Estimated by a model fitted to DFT

When Fm-3m Co2MnSn(100) on P4/nmm LaOBr(001) is calculated with surrogate r2SCAN+rVV10 (remark: this method failed a lab check: work of separation), the work of separation is 0.71 J m-2.
We ran surrogate r2SCAN+rVV10 on the hexagonal TlInS2 (0001)/monoclinic HfO2 (10-1) interface and found that its work of separation is 0.33 J m-2.
When I4/mmm Y2BiO2(001) on P6/mmm NbAu2(11-20) is calculated with surrogate r2SCAN+rVV10, the work of separation is 3.09 J m-2.
We ran surrogate r2SCAN+rVV10 on the hexagonal Sm (0001)/orthorhombic PtGe (001) interface and found that its work of separation is 3.24 J m-2.
We ran surrogate r2SCAN+rVV10 on the cubic VN (100)/hexagonal WC (10-11) interface and found that its work of separation is 3.55 J m-2.
We ran surrogate r2SCAN+rVV10 on the orthorhombic Pd7Se4 (110)/hexagonal NbB2 (0001) interface and found that its work of separation is 4 J m-2.
When the cubic Cu3Au (111)/perovskite GdGaO3 (110) interface is calculated with surrogate r2SCAN+rVV10 (remark: this method failed a lab check: work of separation), the work of separation is 1.28 J m-2.
When the fcc Cu (111)/monoclinic ZnSiO3 (100) interface is calculated with surrogate r2SCAN+rVV10 (remark: this method failed a lab check: work of separation), the work of separation is 1.28 J m-2.
When the cubic ZrB12 (111)/hexagonal ZrNi3 (0001) interface is calculated with surrogate r2SCAN+rVV10, the work of separation is 5.49 J m-2.
We ran surrogate r2SCAN+rVV10 on the α-Pa (110)/orthorhombic ScSi (111) interface and found that its work of separation is 2.67 J m-2.
We ran surrogate r2SCAN+rVV10 on the hexagonal C (0001)/bcc K (111) interface and found that its work of separation is 0.5 J m-2.
When the tetragonal Co2B (110)/cubic LaSe (100) interface is calculated with surrogate r2SCAN+rVV10, the work of separation is 2.45 J m-2.
When R3m NiS(02-21) on Pm-3m NbIr3(110) is calculated with surrogate r2SCAN+rVV10, the work of separation is 3.29 J m-2.
When the tetragonal FePt (100)/tetragonal RbAlF4 (001) interface is calculated with surrogate r2SCAN+rVV10 (remark: this method failed a lab check: work of separation), the work of separation is 0.12 J m-2.
When the hexagonal C (0001)/orthorhombic Ti3B4 (001) interface is calculated with surrogate r2SCAN+rVV10, the work of separation is 1.81 J m-2.
We ran surrogate r2SCAN+rVV10 on the bcc Na (100)/trirutile ZnSb2O6 (100) interface (remark: this method failed a lab check: work of separation) and found that its work of separation is 2.26 J m-2.
We ran surrogate r2SCAN+rVV10 on a film of Al3Sc (111) on ZrO2-terminated BaZrO3 (001) (cubic perovskite structure) (remark: this method failed a lab check: a work of adhesion's change between two substrates) and found that its work of separation is 1.13 J m-2.
When a film of Al (001) on B-terminated W2B (001) (CuAl2 structure) is calculated with surrogate r2SCAN+rVV10 (remark: this method has passed no lab check, and failed one on pairs that react), the work of separation is 3.15 J m-2.
When the C15 PrMg2 (110)/bcc Na (100) interface is calculated with surrogate r2SCAN+rVV10, the work of separation is 0.84 J m-2.
We ran surrogate r2SCAN+rVV10 on a film of Al (111) on YB-terminated YB2 (11−21) (aluminium diboride structure) (remark: this method has passed no lab check, and failed one on pairs that react) and found that its work of separation is 2.28 J m-2.
When the tetragonal NbPd3 (001)/cubic CoSi2 (110) interface is calculated with surrogate r2SCAN+rVV10, the work of separation is 4.34 J m-2.
When the rhombohedral PtTe (0001)/α-Pa (101) interface is calculated with surrogate r2SCAN+rVV10, the work of separation is 2.11 J m-2.
We ran surrogate r2SCAN+rVV10 on the hexagonal Ru (10-10)/chalcopyrite MgGeP2 (001) interface (remark: this method failed a lab check: work of separation) and found that its work of separation is 3.3 J m-2.
We ran surrogate r2SCAN+rVV10 on the C15 YPt2 (111)/cubic HoTl (111) interface and found that its work of separation is 3.55 J m-2.
When I4/mmm MoSi2(110) on P4/mmm PdHg(101) is calculated with surrogate r2SCAN+rVV10, the work of separation is 2.41 J m-2.
We ran surrogate r2SCAN+rVV10 on a film of Sc (0001) on MoO2 (010) (tugarinovite structure) (remark: this method has passed no lab check, and failed one on pairs that react) and found that its work of separation is 4.09 J m-2.
We ran surrogate r2SCAN+rVV10 on R-3m CuAlO2(01-12) on Pnnm FeSe2(010) and found that its work of separation is 0.5 J m-2.
When the cubic V3Sb (100)/tetragonal Fe2B (001) interface is calculated with surrogate r2SCAN+rVV10, the work of separation is 4.92 J m-2.
When the rutile IrO2 (100)/hexagonal CrSi2 (10-10) interface is calculated with surrogate r2SCAN+rVV10 (remark: this method failed a lab check: work of separation), the work of separation is 4.39 J m-2.
When Cmcm ScGe2(021) on Pm-3m VTc(111) is calculated with surrogate r2SCAN+rVV10, the work of separation is 4.11 J m-2.
When P-62m Pd2Si(0001) on I4/mmm MoSi2(001) is calculated with surrogate r2SCAN+rVV10, the work of separation is 3.29 J m-2.
We ran surrogate r2SCAN+rVV10 on Fm-3m Co2FeAl(100) on Pm-3m TmMg(100) and found that its work of separation is 3.66 J m-2.